Estimates, from a fitted model

For each compound: ML-estimated phonon thermal conductivity [W/(m K)]; ML-estimated bulk modulus [GPa]; ML-estimated thermal conductivity λ [W m⁻¹ K⁻¹]; ML-estimated heat of formation [eV/at.]
BaYAgS3 1.72, 55, 1.18, -1.89
barium aluminum antimonide (Ba3AlSb3) 0.86, 30.4, 0.84, -1.05
Sr0.9GaZn0.1Se2 1.00, 43.0, 1.09, -1.44
CaCd2Bi2 intermetallic 1.02, 41.2, 1.30, -0.39
Zn3Sb0.16Bi1.84 0.95, 49.5, 1.40, -0.03
CsVSeO 1.57, 33.6, 1.66, -1.73
Hf0.07Zr0.93Se1.03S0.97 4.33, 36.7, 5.1, -1.64
GdFe4As0.12Sb11.88 1.45, 91, 1.66, -0.22